Machine-learning estimates for materials that may not exist:

Task: estimate the ML-r2SCAN+rVV10 and r2SCAN result for Ra2SrCaSb2O in P-1.
Answer: e⁻ polaron binding energy 23 meV

Q: What does ML-r2SCAN+rVV10 give for W(110) on MoO2(−101) (tugarinovite structure) (remark: this method failed a lab check)?
A: The contact angle θ is 102 degrees.

Task: estimate the ML-r2SCAN result for Ga₁₂NiPt₃ in Pmmm.
Answer: maximum ρλ over the transport axes 17.6 ×10⁻¹⁶ Ω m²

Task: estimate the ML-r2SCAN+rVV10 shifted to the HSE06 gap result for C₁₃H₁₅N₃O₂Te in P1̄.
Answer: photon energy at which the direct absorption coefficient reaches 1 μm⁻¹ 2.60 eV

Q: What does ML-r2SCAN give for Pt₉AgZn₂ in P4/mmm?
A: The absorptive part of the interband relative permittivity at 2 eV is 20.9.

Q: What does ML-r2SCAN+rVV10 shifted to the HSE06 gap give for fluorophenol in P2₁?
A: The refractive index extrapolated to infinite wavelength is 1.74.

Task: estimate the ML-r2SCAN result for Mn3Te4 in Fd-3m.
Answer: longitudinal acoustic velocity 3.32 km/s

Task: estimate the ML-r2SCAN result for Ca₄Th₁₂Mg₂TiFe₆ in C2.
Answer: Fermi-level density of states 0.87 per eV per atom

Task: estimate the ML-r2SCAN result for La₂AlInPbO₅ in I4/mmm.
Answer: energy width ΔE of the hyperbolic window 0.842 eV

Q: What does ML-r2SCAN+rVV10 give for TiCoZnSb₂ in Cm?
A: The spin polarization at the Fermi level is -3 %.

Q: What does ML-r2SCAN+rVV10 shifted to the HSE06 gap give for Pb20H36Cl2CuN12O8 in P-1?
A: The optical anisotropy Δn (589 nm) is 0.100.

Q: What does ML-r2SCAN shifted to the HSE06 gap give for Ba4CaO5 in I4/m?
A: The estimated optical absorption onset relative to E_g is 0.261 eV.

Task: estimate the ML-r2SCAN+rVV10 shifted to the HSE06 gap result for K2ZrCl5F in I4mm.
Answer: maximum theoretical PV efficiency for a 0.5-micrometer-thick absorber (direct absorption only) 0.0 %

Q: What does ML-r2SCAN give for ScTaMg₂ in Fm3̄m?
A: The estimated band gap including spin-orbit coupling is 0.00 eV.

Task: estimate the ML-r2SCAN result for La2Ir3PdSi4 in P-4m2.
Answer: sound velocity v_T (shear mode) 2.18 km/s

Q: What does ML-r2SCAN+rVV10 give for Bi₂GeTe₄(0001) on a Sc₂Se₃(001) substrate?
A: The shortest distance across the interface is 3.19 Å.